{"compound": "NaAgGeTe2", "space_group": "Pnma", "system": "(121) surface", "method": "ML-r2SCAN+rVV10", "ionisation energy [eV]": 4.6}
{"compound": "C5H6CoO4", "space_group": "No. 13", "system": "(010) surface plane", "method": "ML-r2SCAN+rVV10", "ionisation energy [eV]": 4.7}
{"compound": "Li4SrAs2", "space_group": "No. 166", "system": "(0001) surface plane", "method": "ML-r2SCAN+rVV10", "ionisation energy [eV]": 3.3}
{"compound": "BiGeSe3", "space_group": "No. 148", "system": "(0001) surface plane", "method": "ML-r2SCAN+rVV10", "ionisation energy [eV]": 5.8}
{"compound": "Gd4Si3S12", "space_group": "No. 161", "system": "(02-21) surface plane", "method": "ML-r²SCAN", "ionisation energy [eV]": 6.1}
{"compound": "BaZnOS", "space_group": "Cmcm", "system": "(131) surface", "method": "ML-r2SCAN+rVV10", "ionisation energy [eV]": 4.5}
{"compound": "CsRb2NpF6", "space_group": "No. 12", "system": "(111) surface plane", "method": "ML-r²SCAN", "ionisation energy [eV]": 2.2}
{"compound": "zinc-blende barium sulfide", "system": "(110) surface plane", "method": "ML-r²SCAN", "ionisation energy [eV]": 4.4}
{"compound": "Mn2TiTcO6", "space_group": "No. 12", "system": "(101) surface plane", "method": "ML-r²SCAN", "ionisation energy [eV]": 4.6}
{"compound": "CaGe3Se4", "space_group": "No. 6", "system": "(20-3) surface plane", "method": "ML-r2SCAN+rVV10", "ionisation energy [eV]": 4.8}
{"compound": "Ni6Sc2O9", "space_group": "P-31m", "system": "(10-10) surface", "method": "ML-r²SCAN", "ionisation energy [eV]": 5.1}
{"compound": "CsTlSiS3", "space_group": "P-1", "system": "(001) surface", "method": "ML-r2SCAN+rVV10", "ionisation energy [eV]": 4.8}
{"compound": "GeTe", "space_group": "Pnma", "system": "(110) surface", "method": "ML-r2SCAN+rVV10", "ionisation energy [eV]": 4.7}
{"compound": "Mg2CuTeO6", "space_group": "No. 148", "system": "(21-31) surface plane", "method": "ML-r²SCAN", "ionisation energy [eV]": 6.0}
{"compound": "AsPCSO2F14", "space_group": "No. 14", "system": "(001) surface plane", "method": "ML-r²SCAN", "ionisation energy [eV]": 9.8}
{"compound": "ScInAg2Se2S2", "space_group": "No. 166", "system": "(10-14) surface plane", "method": "ML-r²SCAN", "ionisation energy [eV]": 5.4}